Estimates for ideal, clean interfaces

Within estimated r²SCAN+rVV10, Au(110)/Mo₂N(100) is found to have an interfacial work of separation of 2.71 J m⁻².
Within estimated r²SCAN+rVV10, Fm-3m Au(111) on R-3m NaErS2(0001) (remark: this method failed a lab check: work of separation) is found to have an interfacial work of separation of 0.45 J m⁻².
Within estimated r²SCAN+rVV10, Ni₂Si(001)/BaSnF₆(101̄0) (remark: this method failed a lab check: work of separation) is found to have an interfacial work of separation of 0.46 J m⁻².
Within estimated r²SCAN+rVV10, the VSi₂(0001)/Os(0001) interface (remark: this method has passed no lab check, and failed one on pairs that react) is found to have an interfacial work of separation of 5.04 J m⁻².
Within estimated r²SCAN+rVV10, Pnma NiGe(001) on Pmc21 AlInN2(010) [wurtzite (10-10)] (remark: this method failed a lab check: work of separation) is found to have an interfacial work of separation of 3.15 J m⁻².
NbP(103)/hexagonal La(0001) was studied in estimated r²SCAN+rVV10, where its interfacial work of separation equals 2.93 J m⁻².
TiS₃(101̄)/RuSi(110) was studied in estimated r²SCAN+rVV10, where its interfacial work of separation equals 1.39 J m⁻².
PdCu₃(100)/MoSi₂(001) was studied in estimated r²SCAN+rVV10, where its interfacial work of separation equals 3.86 J m⁻².
Within estimated r²SCAN+rVV10, the α-cristobalite-structured SiO₂(001)/Sc(0001) interface (remark: this method failed a lab check: a work of adhesion's change between two substrates) is found to have an interfacial work of separation of 3.24 J m⁻².
Within estimated r²SCAN+rVV10, PdCu₃(110)/MgSe₂(110) (remark: this method failed a lab check: work of separation) is found to have an interfacial work of separation of 2.13 J m⁻².
Cu(100)/MgI₂(0001) was studied in estimated r²SCAN+rVV10 (remark: this method failed a lab check: work of separation), where its interfacial work of separation equals 0.35 J m⁻².
Within estimated r²SCAN+rVV10, Nb(111)/TlI(001) (remark: this method failed a lab check: work of separation) is found to have an interfacial work of separation of 1.35 J m⁻².